Machine-learning estimates, not calculations

compound	functional	remark	work of separation [J/m^2]
P6/mmm YbSi2(11-20) with an I4/m Ti5Se4(110) overlayer	ML-estimated r2SCAN+rVV10	-	1.2
C2/c SrGa4O7(100) with a Pnma ThSe2(101) overlayer	ML-estimated r2SCAN+rVV10	-	1.25
Fm-3m LaH2(110) with a Pm-3n W(110) overlayer	ML-estimated r2SCAN+rVV10	-	2.24
Pnma SrZrO3(010) with a P-3m1 SrMg2Sb2(0001) overlayer	ML-estimated r2SCAN+rVV10	-	1.3
P63/mmc Ru(0001) with a Fd-3m YPt2(110) overlayer	ML-estimated r2SCAN+rVV10	-	3.65
Pm-3m Ti3AlN(110) with a Fm-3m Al(100) overlayer	ML-estimated r2SCAN+rVV10	-	3.67
Cmcm SrSn(001) on I-42d CuAlS2(101)	ML-estimated r2SCAN+rVV10	this method failed a lab check: work of separation	1.32
R32 Ni3S2(21-31) with a Fm-3m TiC(100) overlayer	ML-estimated r2SCAN+rVV10	-	1.19
Fd-3m YPt2(110) on Cmce BaB2Se6(001)	ML-estimated r2SCAN+rVV10	this method failed a lab check: work of separation	1.09
Pt(001) on B-ended ScB2(0001) (aluminium diboride structure)	ML-estimated r2SCAN+rVV10	this method has passed no lab check, and failed one on pairs that react	5.12
F-43m ZnSe(110) with a Cmcm YGe3(010) overlayer	ML-estimated r2SCAN+rVV10	this method failed a lab check: work of separation	1.32
Fm-3m LaH2(110) on P63/mmc PdTe(10-10)	ML-estimated r2SCAN+rVV10	-	2.15